CoIr (100) (space group Pmma, orthorhombic) by ML-r²SCAN -> *OOH adsorption energy ΔE from r2SCAN 3.2 eV
SrAg10Al2 (space group Fmmm), (011) surface by ML-RPBE -> E$_{ad}$ of O using RPBE -0.7 eV
ZrCo$_4$Al$_8$ (001) (space group I4/mmm, tetragonal) by ML-r²SCAN -> surface energy σ 2.1 J/m²
C$_{53}$Zn$_{35}$Si$_{12}$ glass (mass density 2.629 g cm⁻³) by ML-r²SCAN+rVV10 (remark: a learned potential made the glass) -> Young's modulus E 205 GPa
Si$_{51}$Al$_{49}$ glass (mass density 2.197 g cm⁻³) by ML-r²SCAN+rVV10 (remark: a learned potential made the glass) -> energy of formation 0.2 eV per atom
TcNb2Zn9 (space group R-3m) by ML-r²SCAN -> plasma energy ħω_p 2.8 eV
Ni$_{63}$Co$_{26}$B$_{11}$ glass by ML-r²SCAN (remark: a learned potential made the glass; the modulus is about 15% above a fully relaxed glass's) -> Young's modulus E 134 GPa
Cu(110)/monolayer WSe$_2$ by ML-r²SCAN+rVV10 -> ideal work of separation (unrelaxed) 0.9 J/m²
TiFe2Ga on AlGaN2(000-1) by ML-r²SCAN with HSE06 band edges (remark: this method failed a lab check) -> n-type Schottky barrier height 1.5 eV
GaAlSb2 (space group I-42d) by ML-r²SCAN and r²SCAN+rVV10 -> ε$_∞$ 12
Mo4O4S3 (space group Amm2), at 300 K by ML-r²SCAN -> lattice thermal conductivity without isotope scattering 31 W/(m·K)
Li$_2$S(110) covered by V$_2$GaC(0001) by ML-r²SCAN+rVV10 with HSE06 band edges (remark: this method failed a lab check) -> n-type Schottky barrier height 0.6 eV
amorphous Al$_2$O$_3$ with a crystalline Hf$_3$TaN$_4$ overlayer by ML-r²SCAN (remark: a learned potential made the glass) -> work of separation W$_{sep}$ without relaxation 1.0 J/m²
a-Si₀.₇₁Al₀.₂₉O₁.₃₃N₀.₃₅ by ML-r²SCAN+rVV10 (remark: a learned potential made the glass) -> energy of formation -2.6 eV per atom
Al$_{0.8125}$Ga$_{0.1875}$Sb/GaP heterostructure on GaSb(001) by ML-HSE06 with spin–orbit coupling (remark: this method failed a lab check) -> valence band offset of the first layer with respect to the second layer 0.1 eV
β-Al$_{0.25}$Ga$_{1.75}$O$_3$/β-In$_2$O$_3$ heterostructure on β-Al$_{0.25}$Ga$_{1.75}$O$_3$(010) by an ML model of a dielectric-dependent hybrid with spin–orbit coupling (remark: this method failed a lab check) -> valence band offset of the first layer with respect to the second layer -0.2 eV